## La6CoIr2Pd in R3
ML-r2SCAN results
Fermi velocity vF (rms): 2.92 ×10⁵ m/s

## VPd2Pt in P63/mmc
ML-r2SCAN results
volume-specific absorption cross-section σ_abs/V of a small sphere in H₂O (700–1350 nm): 3.23 μm²/μm³

## Ba2Co15Ga2 in R-3m
ML-r2SCAN results
ρλ figure of merit along the worst transport axis: 25.4 ×10⁻¹⁶ Ω m²

## ZrTi2Te6 in C2/m
ML-r²SCAN+rVV10 results
ε″ (interband, 1.5 eV): 13.9

## Al7CoNi8Mo7 in P-3m1
ML-r2SCAN results
reflectivity for light of wavelength 650 nm: 57.5 %

## Cu6NiZn12 in Amm2
ML-r2SCAN results
volume-specific absorption cross-section σ_abs/V of a small sphere in H₂O (400–700 nm): 15.0 μm²/μm³

## La3Zn2AsP2O14 in R-3m
ML-HSE06 results
predicted smallest direct gap including spin–orbit coupling (SOC): 5.13 eV

## ScTc4Pt5 in P4/mmm
ML-r2SCAN results
mean atomic volume: 15.2 Å3/atom